Estimates from a network trained on simulations for known or invented materials (not first-principles results)

ML-r2SCAN meta-GGA gives FeNi2Sb in P63cm a plasma frequency ωp of 3.31 eV.
ML-r2SCAN meta-GGA predicts that ordered Sn3Sb0.5As3.5 in R-3 has a plasma frequency ωp of 6.65 eV.
ML-r2SCAN meta-GGA gives Al15BCo18Ge6Ni10 in I4/mmm a plasma frequency ωp of 3.43 eV.
ML-r2SCAN meta-GGA predicts that Ga6Sc5Ti in C2/m has a plasma frequency ωp of 3.02 eV.
ML-r2SCAN meta-GGA predicts that ordered Ba0.25Sr0.75Mg2 in P3m1 has a plasma frequency ωp of 3.15 eV.
ML-r2SCAN meta-GGA gives Hf2ZrPt2Nb2As4 in R32 a plasma frequency ωp of 2.25 eV.
ML-r2SCAN meta-GGA predicts that AsNb2Pd8 in C2/m has a plasma frequency ωp of 2.76 eV.
ML-r²SCAN+rVV10 gives Mg4Pt4RhTe5 in R3 a plasma frequency ωp of 2.79 eV.
ML-r2SCAN meta-GGA predicts that PtTa2V2 in I4/mmm has a plasma frequency ωp of 4.14 eV.
ML-r2SCAN meta-GGA predicts that Co2FeRu9 in P4/mmm has a plasma frequency ωp of 4.27 eV.
ML-r2SCAN meta-GGA predicts that Ge3In3YZn17 in F-43m has a plasma frequency ωp of 4.68 eV.
ML-r2SCAN meta-GGA predicts that Al3Ga16Hf6Mg3 in Amm2 has a plasma frequency ωp of 3.53 eV.
ML-r2SCAN meta-GGA predicts that Ni3Sb4Th3 in P-4m2 has a plasma frequency ωp of 2.16 eV.
ML-r2SCAN meta-GGA predicts that Ag5Au5Sc6Sr4 in P4/mmm has a plasma frequency ωp of 3.19 eV.
ML-r2SCAN meta-GGA predicts that BeN2Sn2 in Pm has a plasma frequency ωp of 4.34 eV.
ML-r2SCAN meta-GGA gives AlAgAuZn in Pmmm a plasma frequency ωp of 8.07 eV.
ML-r2SCAN meta-GGA gives C2GeInV4 in P-6m2 a ħω_p (r²SCAN) of 3.47 eV.
ML-r2SCAN meta-GGA predicts that CoFeMgNi3Si in Amm2 has a plasma frequency ωp of 3.63 eV.
ML-r2SCAN meta-GGA predicts that MoNbSb2Si2 in P4mm has a plasma frequency ωp of 2.84 eV.
ML-r2SCAN meta-GGA predicts that Fe3PdPt12 in P4/mmm has a plasma frequency ωp of 5.00 eV.
ML-r2SCAN meta-GGA gives La5Si2 in C2/c a plasma frequency ωp of 1.67 eV.
ML-r2SCAN meta-GGA predicts that C3Rh3RuSi8Zn in Pnma has a plasma frequency ωp of 2.69 eV.
ML-r2SCAN meta-GGA gives SrPdP in I41md a plasma frequency ωp of 3.69 eV.
ML-r2SCAN meta-GGA predicts that CoRh2Pt6 in C2/m has a plasma frequency ωp of 4.77 eV.